compound & symmetry & case & method & remark & result \\
\hline
monolayer MoSi2N4 on Ni(100) & - & - & ML-r2SCAN+rVV10 with HSE06 band edges & this method failed a lab check & n-type SBH 0.01 eV \\
BaSr$_2$O$_3$ & Immm, #71 & hydrogen interstitial (H$_{\mathrm{i}}$), optimal growth conditions for forming the defect & ML-r2SCAN with HSE06 band edges & further charges may be stable & defect formation energy at mid-gap 0.68 eV \\